Crystal & Symmetry & Theory & Remark & Estimated E$_{gap}$ [eV] \\
\hline
C$_{12}$H$_{15}$BrN$_2$O$_2$ & P2$_1$/m & ML-HSE06 & - & 4.1 \\
Li3CuCr2S6 & C2/m & ML-HSE06 & - & 0.0 \\
MoMgHoLiN$_4$ & Pc & ML-DD-r2SCANH & 4f levels left out & 3.8 \\
IrFeMgGe$_2$ & I$\bar{4}$m2 & ML-HSE06 & - & 0.0 \\
double perovskite strontium yttrium ruthenate & - & ML-HSE06 & - & 2.3 \\
RbRuH2Cl8 & P-1 & ML-HSE06 & - & 1.8 \\
C$_{15}$H$_{18}$ClNO & P2$_1$ & ML-HSE06 & - & 4.7 \\
BiAl3Te3 & Cm & ML-HSE06 & - & 1.4 \\
Y4N2SF2 & R-3m & ML-HSE06 & - & 0.0 \\
Sr$_8$TeSe$_6$S & P2/c & ML-HSE06 & - & 2.9 \\
Sn$_2$Zn$_2$Sb$_3$As & C2 & ML-HSE06 & - & 0.4 \\
AlBe$_2$LiP$_2$Se & P6$_3$ & ML-HSE06 & - & 2.5 \\
Cd3Te2S & Cmc21 & ML-GW (G0W0 from HSE06) & - & 2.1 \\
beryllium silicon nitride & P2$_1$ & ML-HSE06 & - & 6.2 \\
V$_7$CoBi$_8$O$_{32}$ & P1 & ML-HSE06 & - & 1.8 \\
Bi2TeSe2 & P-3m1 & ML-HSE06 & - & 1.0 \\